About these data: all values are estimated by a machine-learned model of the named method and are neither calculated nor measured. Some random noise has been added.

Method: ML-predicted r2SCAN+rVV10; property: relaxed work of separation (impurity left on the energetically preferred surface); structure: HfO₂(111) (baddeleyite structure) coated with Ir(111), with N impurities at 9.2e14 cm⁻² at the boundary (remark: this method failed a lab check: a work of adhesion's change between two substrates); value: about 0.60 J m-2.
For a system consisting of the Sb(0001)/GaN(112̄0) (wurtzite type) junction incorporating C at 8.8 atoms per nm² (remark: not checked against measurements), the ML-predicted r²SCAN relaxed work of separation is 0.06 J m-2.
At the ML-predicted r²SCAN level, the work of separation (relaxed separated slabs minus the joined interface, per unit area, with the impurity on its preferred side) for the RuAl(110)/NiGe(011) (MnP type) interface after the addition of a sheet density of 8.4e14 C atoms per cm² (remark: not checked against measurements) is 1.7 J m-2.
The ML-predicted r2SCAN+rVV10 separation energy per unit area (after relaxation, impurity kept on the side that minimizes the energy) for the RuAl(110)/Y-terminated YB₂(112̄1) (aluminium diboride type) interface with 1.3e15 Si atoms per square centimetre (remark: this method has passed no lab check, and failed one on pairs that react) is 3.32 J m-2.
ML-predicted r2SCAN+rVV10 puts the relaxed film-substrate work of separation for CuPd(110) on VN(001) (rock salt type) with B at a coverage of 0.83 ML trapped beneath the film (remark: this method has passed no lab check, and failed one on pairs that react) at 2.0 J m-2.
For reference, the ML-predicted r2SCAN+rVV10 work of separation after relaxation for Au(111)/IrO₂(110) (rutile type) with Cl at an areal density of 2.5 nm^-2 between film and substrate (remark: this method has passed no lab check, and failed one on pairs that react) is 1.0 J m-2.
According to ML-predicted r2SCAN+rVV10, the relaxed separation energy per unit area for Ni(001) on Mg-terminated KMgF₃(001) (cubic perovskite type) with B at a coverage of 2/3 ML where the two meet (remark: this method failed a lab check: a work of adhesion's change between two substrates) equals 0.62 J m-2.
For a film of Cd(0001) on LiNbO₃(112̄0) (lithium niobate type) with 11.0 H atoms per square nanometre at the interface (remark: this method failed a lab check: a work of adhesion's change between two substrates), ML-predicted r2SCAN+rVV10 gives the relaxed work of adhesion as about 0.35 J m-2.
The short answer is that the ML-predicted r2SCAN+rVV10 relaxed adhesion energy (work per area to split the interface, minimized over which surface keeps the impurity) for the interface between W(110) and ZrO₂(110) (polar orthorhombic hafnia structure) containing 5.4e14 O atoms per square centimetre (remark: this method failed a lab check: a work of adhesion's change between two substrates) is 1.6 J m-2.
For the Al₃Sc(111)/WSi₂(001) (molybdenum disilicide type) junction incorporating B at a dose of 7.3e14 cm^-2 (remark: not checked against measurements), the ML-predicted r²SCAN work of separation after relaxation is 2.26 J m-2.
Here the work of separation (relaxed, with the impurity staying on whichever surface gives the lower energy) for the Au(111)/Ga₂O₃(112̄0) (corundum structure) junction incorporating N at a dose of 1.3e15 cm^-2 (remark: not checked against measurements) is given by ML-predicted r²SCAN as about 0.00 J m-2.
Method: ML-predicted r2SCAN+rVV10; property: relaxed film-substrate work of separation; structure: Ag(111) deposited over B at 14.0 atoms per nm² on NiSi₂(111) (fluorite type) (remark: this method has passed no lab check, and failed one on pairs that react); value: about 1.68 J m-2.
The short answer is that the ML-predicted r2SCAN+rVV10 work of adhesion (energy per area to part the interface into relaxed surfaces, leaving the impurity where the energy is lower) for the Hf(0001)/ZrO₂(210) (polar orthorhombic hafnia structure) junction incorporating Mg at 6.0 atoms per nm² (remark: this method failed a lab check: a work of adhesion's change between two substrates) is 1.9 J m-2.
Checked the ML-predicted r²SCAN work of separation (relaxed separated slabs minus the joined interface, per unit area, with the impurity on its preferred side) for Na(110) on LaAlO₃(101̄0) (rhombohedral perovskite type) with 3.6 atoms/nm² of Mn trapped beneath the film (remark: not checked against measurements) and got 0.7 J m-2.
